# Approximate values from a learned model for real and hypothetical materials (not calculations)

## La$_2$Cu$_2$Tl [P4/mbm]
ML-r²SCAN results
tensile modulus: 56 GPa

## CuNbS2 [P63mc]
ML-r²SCAN results
tensile modulus: 152 GPa